Approximate values: calculated results with some random noise added.

The approximate HSE06 value of the E_bind for neutral defects (positive = bound) for a complex of H at an interstitial site and Ca at the Zr position in m-zirconium dioxide (remark: the host may rearrange around Ca_Zr(0)) is about 3.6 eV.
Approximate HSE06 predicts the E_bind for neutral defects (positive = bound) for In on Si's site next to Se on Si's site in diamond cubic Si (Fd-3m) to be 2.4 eV.
For a complex of F at an interstitial site and N at the O position in monoclinic hafnia (P2_1/c, no. 14) (remark: N_O–F_i(0) can rearrange into a lower defect; N_O–F_i can rearrange into a lower defect; the host may rearrange around F_i(0); F_i can rearrange into a lower defect), we find the approximate HSE06 E_bind for neutral defects (positive = bound) to be about 2.50 eV.
The approximate HSE06 prediction for the E_bind for neutral defects (positive = bound) of a complex of a Ge substitutional and an Au substitutional in diamond cubic silicon is 0.1 eV.
The approximate HSE06 value of the E_bind for neutral defects (positive = bound) for a complex of H at an interstitial site and P at the S position in 2H-molybdenum disulphide is 2.68 eV.
The approximate HSE06 E_bind for neutral defects (positive = bound) for a complex of H at an interstitial site and Cd at the In position in zinc-blende indium phosphide is about 2.03 eV.
For Au on Si's site next to Te on Si's site in diamond cubic Si (Fd-3m), the E_bind for neutral defects (positive = bound) at the approximate HSE06 level of theory is 2.0 eV.
When a complex of Mg at the Si position and Ge at the Si position in beta-silicon nitride is treated with approximate HSE06, the E_bind for neutral defects (positive = bound) is about 0.23 eV.
In approximate HSE06, the E_bind for neutral defects (positive = bound) associated with a complex of an O-site vacancy and Y at the Zr position in ZrSiO4 (zirconium silicate) (I4_1/amd, no. 141) is about 3.3 eV.
Here the E_bind for neutral defects (positive = bound) for a complex of a S substitutional and a P substitutional in C (carbon) (Fd-3m, no. 227) is given by approximate HSE06 as about 0.76 eV.
The short answer is that the approximate HSE06 E_bind for neutral defects (positive = bound) for a complex of H at an interstitial site and H at an interstitial site in 3C-silicon carbide is about 2.26 eV.
